Surrogate-model predictions

compound, space group, case, theory, remark, result
baddeleyite-type hafnium(IV) oxide, -, H interstitial defect neighboring a P dopant on an O site (H_i–P_O), surrogate HSE06, -, E_b (energy released on pairing) for Fermi energy at the conduction band edge 0.13 eV
θ-aluminum(III) oxide, -, La dopant on an Al site neighboring a Ga dopant on an Al site (LaAl–GaAl), surrogate HSE06, shallow levels aren't counted, (+2/+1) CTL below the CBM 6.4 eV
zinc-blende GaAs, F-43m, In on Ga's site next to Si on As's site, ML-predicted HSE06, -, E_b (energy released on pairing) for Fermi energy at the valence band edge -0.04 eV
wurtzite gallium mononitride, -, La dopant on a Ga site neighboring a Fe dopant on a Ga site (LaGa–FeGa), surrogate HSE06, shallow levels aren't counted, (0/-1) CTL above the VBM 2.7 eV
4H-carborundum, "P6_3mc, No. 186", Ti dopant on a C site neighboring a Sb dopant on a C site (TiC–SbC), ML-estimated HSE06, -, E_b (energy released on pairing) for (Sb_C-Ti_C)^• from Sb_C^• + Ti_C^× 0.16 eV